Rough figures, taken from calculations and perturbed at random

Formula; Symmetry; Case; Functional; Remark; Result
β-Ga2O3; C2/m; F on O's site next to Li on Ga's site; approximate HSE06; -; pair binding energy (isolated defects minus complex) for Fermi level at the host's own trapped hole's level -0.24 eV
HfO2; Pca21, #29; C dopant on an O site paired with a Sr dopant on a Hf site; approximate HSE06; -; pair binding energy (isolated defects minus complex) for C_O⁻ + Sr_Hf²⁻ -> (C_O-Sr_Hf)³⁻ -0.63 eV
alpha-quartz SiO2; P3221; Ge on Si's site next to Mg on Si's site; approximate HSE06; "the host may rearrange around Ge_Si–Mg_Si(+2); the host may rearrange around Mg_Si(+1); a lower state of Mg_Si(+1) may be missing"; pair binding energy (isolated defects minus complex) for Ge_Si⁰ + Mg_Si⁺ + h⁺ -> (Ge_Si-Mg_Si)²⁺ 0.87 eV